Surrogate-model predictions

Formula	Space group	System	Theory	Result
monoclinic HfO2	-	C at a site normally held by Hf in the first coordination shell of a single Ba atom replacing Hf	ML-HSE06	pair binding energy at total charge 0 2.4 eV
4H-SiC	P63mc	B-on-C substitution and an interstitial F atom side by side	estimated HSE06	pair binding energy at total charge +1 2.17 eV